Q: What does ML-r²SCAN give for the Au3Tl/a-ZrO2 interface (remark: a learned potential made the glass; this method failed a lab check)?
A: The metal gate effective work function is 4.37 eV.

Task: estimate the ML-r²SCAN result for CaTiB2O6 (space group R-3).
Answer: high-frequency dielectric constant ε∞ (r2SCAN) 3.79

Task: estimate the ML-HSE result for S on N's site in AuPN2 (space group I-42d) (remark: further charges may be stable).
Answer: (+1/0) CTL above the VBM 1.78 eV

Task: estimate the ML-r²SCAN result for one titanium and one zirconium atom with their lattice sites swapped in Pd3Ti21Zr8 (space group Cmc2_1) (charge: 0).
Answer: antisite pair formation energy (nearby sites) -0.03 eV

Task: estimate the ML-r2SCAN+U result for the (100) surface of CrZrAsO6 (space group P42nm).
Answer: IP 7.12 eV

Task: estimate the ML-r2SCAN+U and HSE06 result for CoLa4NaO8 (space group Cmmm).
Answer: ε_inf 4.41

Task: estimate the ML-r2SCAN+rVV10 result for the (001) face of C15H16AlN3O (space group P-1) (from the bulk band edges).
Answer: IP 4.91 eV

Task: estimate the ML-HSE result for Sc2ZnNiO6 (space group R-3).
Answer: predicted Eg 2.73 eV

Q: What does ML-r2SCAN with HSE06 band edges give for MnCoSi/diamond(100) (remark: this method failed a lab check)?
A: The electron Schottky barrier is 4.24 eV.

Q: What does ML-r2SCAN with hybrid band edges give for a-Ta0.8Si0.2O0.97N0.42/4H-SiC (remark: a learned potential made the glass; this method failed a lab check)?
A: The conduction-edge offset (Ta0.8Si0.2O0.97N0.42 relative to 4H-SiC) is -0.05 eV.

Q: What does ML-r2SCAN+rVV10 give for Hf6TiO8 (space group Fm-3m)?
A: The E_form is -2.92 eV atom⁻¹.

Task: estimate the ML-r2SCAN+rVV10 result for the (0001) face of Rb2Br (space group P-3m1).
Answer: specific surface energy 0.14 J/m^2

Q: What does ML-r²SCAN give for LiInCl4 (space group P21/c)?
A: The static εr is 7.1.

Task: estimate the ML-HSE06 with spin–orbit coupling result for the interface of In0.6875Al0.3125P with GaAs0.1875P0.5Sb0.3125, (001) orientation, at the in-plane lattice constant of GaAs0.0625P0.9375 (remark: this method failed a lab check).
Answer: valence band discontinuity ΔEv (positive if higher in In0.6875Al0.3125P) -0.85 eV

Task: estimate the ML-r2SCAN+D3 result for Ge–Se–S glass (51 at.% Ge, 28 at.% Se and 21 at.% S) (remark: a learned potential made the glass).
Answer: formation energy -0.12 eV atom⁻¹

Q: What does ML-r²SCAN give for Fe in Ta at 900 K?
A: The grain-boundary segregation free energy ΔG_seg is -0.92 eV.

Task: estimate the ML model of the study of adsorption in HSE06 (starting from r2SCAN's structures) result for the (001) surface of RbNb8Se14S2 (space group Pm).
Answer: hydrogen adsorption energy calculated with the HSE06 hybrid functional -0.24 eV

Q: What does ML-HSE give for K3US4 (space group P2/c)?
A: The predicted Eg is 2.47 eV.

Q: What does ML-r2SCAN+rVV10 give for Hf2O2SeS (space group P4mm) (remark: without LO-TO splitting)?
A: The maximum zone-center phonon frequency (no LO-TO splitting) is 585 cm^-1.

Task: estimate the ML-r²SCAN result for Ni3Pd3V2 (space group Pmmm).
Answer: G-modulus 91 GPa

Q: What does ML-r2SCAN+rVV10 give for K2Mn2C12O12·2H2O (space group P2_1/c)?
A: The G-modulus is 15.1 GPa.

Task: estimate the ML-r²SCAN result for the (221) face of Ni4CrNb3 (space group Cmmm).
Answer: vacuum work function 4.48 eV

Task: estimate the ML-r²SCAN result for Pb9Ru3La5Ba3 (space group P6/mmm).
Answer: G-modulus 23.3 GPa

Q: What does ML-r²SCAN give for Ni12Pt3V (space group Immm)?
A: The E_form is -0.09 eV atom⁻¹.

Task: estimate the ML-r2SCAN+rVV10 result for two-layer BiGeI (remark: this method failed a lab check).
Answer: work of adhesion 0.251 J/m^2

Task: estimate the ML-r2SCAN+rVV10 with HSE06 band edges result for Pb(111) on Y2SiO5(−111) (X2 oxyorthosilicate structure).
Answer: electron Schottky barrier 2.93 eV

Task: estimate the ML-r²SCAN result for an isolated Sn solute atom in Pt (space group Fm-3m).
Answer: dissolution energy from the elemental solute -1.45 eV

Task: estimate the ML-r2SCAN with HSE06 band edges result for a mercury vacancy defect in HgMg2Te3 (space group P3m1) (remark: further charges may be stable).
Answer: (0/−1) CTL above the VBM 0.45 eV

Q: What does ML-r²SCAN give for Ni6Nb9La12Te9P4 (space group P3m1)?
A: The bulk resistivity at room temperature is 153 micro-ohm cm.

Task: estimate the ML model of the study of a defect (r2SCAN+rVV10, against HSE06's band edges) result for a hydrogen interstitial defect in Be7HgTe8 (space group C2) (remark: further charges may be stable).
Answer: ΔEf of the defect at midgap under optimal growth conditions for its formation 1.59 eV

Q: What does ML-r²SCAN give for the Cu(Ca) alloy at 750 K?
A: The grain-boundary segregation free energy ΔG_seg is -1.34 eV.

Q: What does ML-r²SCAN give for Al2Au5Ca (space group Immm)?
A: The bulk modulus B is 96 GPa.